# Output of a DFT surrogate for materials that may not exist (not simulated directly)

ML-r²SCAN run on a-SiO2/a-HfO2 (oxide layer: 75% Ba + 25% P) (remark: a learned potential made the glass; this method failed a lab check; the HfO2 is largely crystalline) finished: threshold shift = -1.179 V
ML-r²SCAN run on a-SiO2/a-HfO2 (oxide layer: 50% Sr + 50% Pm) (remark: a learned potential made the glass; this method failed a lab check; the HfO2 is largely crystalline) finished: threshold shift = -0.907 V
ML-r²SCAN run on amorphous SiO2/HfO2 with an oxide layer of 75% B and 25% Ti (remark: a learned potential made the glass; this method failed a lab check; the HfO2 is largely crystalline) finished: threshold shift = -0.097 V
ML-r²SCAN run on amorphous SiO2/HfO2 with an oxide layer of 50% Al and 50% La, at 3.6×10¹⁴ cations/cm² (remark: a learned potential made the glass; this method failed a lab check; the HfO2 is largely crystalline) finished: threshold shift = -0.351 V
ML-r²SCAN run on a-SiO2/a-HfO2 (oxide layer: 75% In + 25% Eu) (remark: a learned potential made the glass; this method failed a lab check; the HfO2 is largely crystalline) finished: threshold shift = -0.225 V
ML-r²SCAN run on a-SiO2/a-HfO2 (oxide layer: 75% Nb + 25% Zr) (remark: a learned potential made the glass; this method failed a lab check; the HfO2 is largely crystalline) finished: threshold shift = -0.163 V
ML-r²SCAN run on amorphous SiO2/HfO2 with an oxide layer of 50% Ta and 50% Tm (remark: a learned potential made the glass; this method failed a lab check; the HfO2 is largely crystalline) finished: threshold shift = -0.083 V
ML-r²SCAN run on a-SiO2/a-HfO2 (oxide layer: 75% W + 25% Sr) (remark: a learned potential made the glass; this method failed a lab check; the HfO2 is largely crystalline) finished: threshold shift = -0.499 V
ML-r²SCAN run on a-SiO2/a-HfO2 (oxide layer: 50% Pm + 50% W) (remark: a learned potential made the glass; this method failed a lab check; the HfO2 is largely crystalline) finished: threshold shift = -0.333 V
ML-r²SCAN run on a-SiO2/a-HfO2 (oxide layer: 50% Lu + 50% Ru) (remark: a learned potential made the glass; this method failed a lab check; the HfO2 is largely crystalline) finished: threshold shift = -0.272 V
ML-r²SCAN run on amorphous SiO2/HfO2 with a dipole layer of Ta oxide (10.9×10¹⁴ cations/cm²) (remark: a learned potential made the glass; this method failed a lab check; the HfO2 is largely crystalline) finished: threshold shift = -0.220 V
ML-r²SCAN run on amorphous SiO2/HfO2 with an oxide layer of 50% Ag and 50% Mg (remark: a learned potential made the glass; this method failed a lab check; the HfO2 is largely crystalline) finished: threshold shift = -0.789 V